Machine-learning estimates, not calculations

surrogate HSE06 predicts that the Cr_i-Fe_i complex in MgO (space group Fm-3m) (remark: shallow levels aren't counted) has a depth of the +5/+4 level below the CBM of 5.42 eV. ML-estimated HSE06 gives the Ca_Ga-Sc_Ga pair in wurtzite GaN (space group P63mc) (remark: shallow levels aren't counted) a charge transition level (+1/0) below the conduction band minimum of 3.13 eV. ML-predicted HSE06 gives a nearest-neighbor pair of zinc replacing a germanium atom and indium replacing a germanium atom in germanium (remark: shallow levels aren't counted) a -1/-2 transition level relative to the CBM (downward) of 0.42 eV. ML-estimated HSE06 gives the Be-on-Ga substitution as a nearest neighbour of one Mo atom in place of a host Ga atom in β-Ga2O3 (space group C2/m) (remark: shallow levels aren't counted) a CBM-referenced depth of ε(+2/+1) of 2.39 eV. ML-HSE06 gives a nearest-neighbor pair of an extra, interstitial carbon atom and hafnium in place of one zirconium atom in monoclinic ZrO2 (remark: shallow levels aren't counted) a depth of the +4/+1 level below the CBM of 2.4 eV. ML-estimated HSE06 predicts that Lu on the Hf site paired with a N atom occupying an O site in monoclinic HfO2 (remark: shallow levels aren't counted) has a charge transition level (+3/+2) below the conduction band minimum of 4.17 eV. ML-estimated HSE06 gives a nearest-neighbor pair of a Co atom at an interstitial site and Zn substituting for Al in wurtzite AlN (remark: shallow levels aren't counted) a depth of the 0/-1 level below the CBM of 0.49 eV. ML-estimated HSE06 predicts that an extra, interstitial C atom paired with a F interstitial in α-quartz SiO2 (remark: shallow levels aren't counted) has a +1/0 transition level relative to the CBM (downward) of 4.22 eV.